Estimates for ideal, clean interfaces

We ran ML-r2SCAN+rVV10 on cubic Tl₂PtCl₆ (110) on an orthorhombic Sr₂Nb₂O₇ (010) substrate and found that its ideal work of separation (W_sep) is 0.23 J/m^2.
We ran ML-r2SCAN+rVV10 on B2 TbMg (111) on a hexagonal MoS₂ (0001) substrate (remark: this method failed a lab check: work of separation) and found that its ideal work of separation (W_sep) is 1.71 J/m^2.
We ran ML-r2SCAN+rVV10 on tetragonal WSi₂ (001) on an orthorhombic SiSe₂ (010) substrate (remark: this method failed a lab check: work of separation) and found that its ideal work of separation (W_sep) is 0.48 J/m^2.
When the Rh (001)/MgB₂ (10−11) (aluminium diboride type) interface is calculated with ML-r2SCAN+rVV10 (remark: this method has passed no lab check, and failed one on pairs that react), the separation work is 4.47 J/m^2.
We ran ML-r2SCAN+rVV10 on orthorhombic In₄Te₃ (010) on a cubic PbSe (100) substrate and found that its ideal work of separation (W_sep) is 0.25 J/m^2.
We ran ML-r2SCAN+rVV10 on Im-3m Nb(110) on I-42d AgAlTe2(110) (remark: this method failed a lab check: work of separation) and found that its ideal work of separation (W_sep) is 2.09 J/m^2.
When Ta(110) on Si-ended La2SiO5(010) (X1 oxyorthosilicate structure) is calculated with ML-r2SCAN+rVV10 (remark: this method failed a lab check: a work of adhesion's change between two substrates), the separation work is 1.38 J/m^2.
We ran ML-r2SCAN+rVV10 on rhombohedral B₁₃C₂ (0001) on a fcc Pd (100) substrate and found that its ideal work of separation (W_sep) is 4.45 J/m^2.
When I-42m V3S(100) on P213 OsSi(100) is calculated with ML-r2SCAN+rVV10 (remark: this method failed a lab check: work of separation), the ideal work of separation (W_sep) is 4.36 J/m^2.
When hexagonal Hf₅Ge₃ (0001) on a hexagonal ZnS (0001)A substrate is calculated with ML-r2SCAN+rVV10 (remark: this method failed a lab check: work of separation), the ideal work of separation (W_sep) is 2.44 J/m^2.
We ran ML-r2SCAN+rVV10 on P6/mmm YCu5(10-10) on R32 Ni3S2(10-11) and found that its ideal work of separation (W_sep) is 2.41 J/m^2.
We ran ML-r2SCAN+rVV10 on Pm-3n Cr3Si(111) on P3221 SiO2(10-10) (remark: this method failed a lab check: work of separation) and found that its ideal work of separation (W_sep) is 2.98 J/m^2.
When the Ir (111)/Si-terminated Ti₃SiC₂ (0001) (312 MAX type) interface is calculated with ML-r2SCAN+rVV10 (remark: this method has passed no lab check, and failed one on pairs that react), the separation work is 4.93 J/m^2.
When hexagonal La (0001) on a zircon-type CaCrO₄ (100) substrate is calculated with ML-r2SCAN+rVV10 (remark: this method failed a lab check: work of separation), the ideal work of separation (W_sep) is 2.57 J/m^2.
We ran ML-r2SCAN+rVV10 on tetragonal TiAl₃ (001) on a cubic ZrOS (100) substrate (remark: this method failed a lab check: work of separation) and found that its ideal work of separation (W_sep) is 2.04 J/m^2.
When P4/mmm FePd(101) on F-43m CdS(111)A is calculated with ML-r2SCAN+rVV10 (remark: this method failed a lab check: work of separation), the ideal work of separation (W_sep) is 1.51 J/m^2.
We ran ML-r2SCAN+rVV10 on the AgMg (110)/IrO₂ (101) (rutile type) interface (remark: this method has passed no lab check, and failed one on pairs that react) and found that its separation work is 2.77 J/m^2.
When Fm-3m VN(100) on I4/mmm Gd2BiO2(101) is calculated with ML-r2SCAN+rVV10, the ideal work of separation (W_sep) is 1.28 J/m^2.
When Fm-3m TiN(100) on Pbcm CaNb2O4(100) is calculated with ML-r2SCAN+rVV10 (remark: this method failed a lab check: work of separation), the ideal work of separation (W_sep) is 1.42 J/m^2.
When cubic DyH₂ (111) on an orthorhombic InI (001) substrate is calculated with ML-r2SCAN+rVV10 (remark: this method failed a lab check: work of separation), the ideal work of separation (W_sep) is 0.77 J/m^2.
When hcp Os (0001) on an α-AlAsO₄ (10-12) substrate is calculated with ML-r2SCAN+rVV10 (remark: this method failed a lab check: work of separation), the ideal work of separation (W_sep) is 2.31 J/m^2.
When C15 YPt₂ (110) on a cubic MgAg (110) substrate is calculated with ML-r2SCAN+rVV10, the ideal work of separation (W_sep) is 2.74 J/m^2.
We ran ML-r2SCAN+rVV10 on L10 NbIr (101) on a tetragonal Ta₂Ni (211) substrate and found that its ideal work of separation (W_sep) is 5.16 J/m^2.
We ran ML-r2SCAN+rVV10 on cubic BaF₂ (110) on a pyrite-type PtAs₂ (110) substrate and found that its ideal work of separation (W_sep) is 0.44 J/m^2.